Machine-learning estimates, not calculations

tetragonal Hf5Te4(110)/orthorhombic BaSiN2(010)
functional: surrogate r2SCAN+rVV10
remark: this method failed a lab check: work of separation
ideal work of separation (W_sep): 0.38 J m⁻²

R-3c AlF3(0001) on P212121 BaGeO3(001)
functional: surrogate r2SCAN+rVV10
ideal work of separation (W_sep): 0.49 J m⁻²

C49 ZrSi2(010)/tetragonal ZrAl3(001)
functional: surrogate r2SCAN+rVV10
ideal work of separation (W_sep): 3.01 J m⁻²

cubic TiIr3(100)/tetragonal K2HgO2(001)
functional: surrogate r2SCAN+rVV10
remark: this method failed a lab check: work of separation
ideal work of separation (W_sep): 0.66 J m⁻²

Pm-3m TbZn(110) on Fm-3m Pt(111)
functional: surrogate r2SCAN+rVV10
ideal work of separation (W_sep): 4.45 J m⁻²

hexagonal Cd(0001)/cubic SrHg(111)
functional: surrogate r2SCAN+rVV10
ideal work of separation (W_sep): 1.3 J m⁻²

orthorhombic As2O5(101)/tetragonal MnF2(100)
functional: surrogate r2SCAN+rVV10
ideal work of separation (W_sep): 0.53 J m⁻²

Pnnm Ti2Se(110) on Cmcm SrSn(111)
functional: surrogate r2SCAN+rVV10
ideal work of separation (W_sep): 1.83 J m⁻²

hexagonal Nb2AlC(0001)/cubic FeRh(110)
functional: surrogate r2SCAN+rVV10
ideal work of separation (W_sep): 4.73 J m⁻²

tetragonal TiAlN2(110) [rock salt (100)]/cubic ScAl3(111)
functional: surrogate r2SCAN+rVV10
ideal work of separation (W_sep): 1.55 J m⁻²

R-3m LiPb(10-11) on I-42d CaGeN2(001)
functional: surrogate r2SCAN+rVV10
remark: this method failed a lab check: work of separation
ideal work of separation (W_sep): 1.47 J m⁻²

hexagonal Mo2GaC(0001)/cubic TiRu(110)
functional: surrogate r2SCAN+rVV10
ideal work of separation (W_sep): 5.36 J m⁻²

rhombohedral KErS2(0001)/tetragonal PbTiO3(100)
functional: surrogate r2SCAN+rVV10
ideal work of separation (W_sep): 0.47 J m⁻²

MAX-phase Ti2GaN(0001)/cubic TiW(110) [bcc (110)]
functional: surrogate r2SCAN+rVV10
ideal work of separation (W_sep): 4.83 J m⁻²

CsCl-type NdCd(111)/hexagonal WS2(0001)
functional: surrogate r2SCAN+rVV10
remark: this method failed a lab check: work of separation
ideal work of separation (W_sep): 1.31 J m⁻²

C15 PrMg2(100)/rock-salt LiF(100)
functional: surrogate r2SCAN+rVV10
remark: this method failed a lab check: work of separation
ideal work of separation (W_sep): 0.42 J m⁻²